# ML estimates for real and hypothetical materials (not calculations)

At the ML-r2SCAN+rVV10 level, trigonal intermetallic SrLaRh in #157 shows a plasma frequency of 2.17 eV.